RbLuCr₂O₈ in No. 164 by ML-r²SCAN → me* 2.15 m_0
Ca5Nb2N6 in C2/c by ML-r²SCAN → shear modulus 46.1 GPa
amorphous Hf74Y19Sr7 oxide by ML-r²SCAN+rVV10 (remark: a learned potential made the glass) → formation energy per atom -3.76 eV per atom
YPt₂GaGe in No. 129 by ML-r²SCAN → ΔEf -1.00 eV per atom
CaScTaSb₂O₈ in No. 61 by ML-r²SCANh → low-frequency dielectric constant 21.3
LuV₃O₈ in No. 115 by ML-r²SCAN+U → predicted band-gap energy 1.20 eV
non-crystalline Sn/Al-doped In₂O₃ (9 cation % Sn and 8 cation % Al) by ML-r²SCAN+rVV10 (remark: a learned potential made the glass) → material density 6.64 g/cm3
PtTe–monolayer ZrSe₂ interface by ML-r²SCAN+rVV10 with HSE06 band edges (remark: this method failed a lab check) → electron injection barrier 0.24 eV
amorphous cobalt-iron-hafnium (82 at.% Co, 10 at.% Fe and 8 at.% Hf) by ML-r²SCAN (remark: a learned potential made the glass) → material density 9.61 g/cm3
RhO₂ in No. 62, (100) surface plane by ML-r²SCAN+rVV10 → surface energy 1.36 J/m²
amorphous Pb53La47 oxide by ML-r²SCAN+rVV10 (remark: a learned potential made the glass) → Young's modulus 43.4 GPa
SiO₂ in No. 154, Ge at the O position by ML-r²SCAN (remark: further charges may be stable) → (+/0) defect level above the top of the valence band 2.66 eV